Q: What does ML-r2SCAN+D3 give for amorphous Si21As7Te60Se12 (remark: a learned potential made the glass)?
A: The estimated gap without tail states is 1.3 eV.

Task: estimate the ML model of the study of adsorption in HSE06 (starting from r2SCAN's structures) result for a (001) slab of Sr2YNbO6 (P21/c).
Answer: adsorption energy of OH by HSE06 0.9 eV

Task: estimate the ML-r2SCAN+D4 result for the (0001) surface of Bi2HgSe2O2 (R-3m).
Answer: ionization energy 5.8 eV

Q: What does ML-r2SCAN meta-GGA give for Li3Cd2SiAs (P-4m2)?
A: The shear modulus is 36 GPa.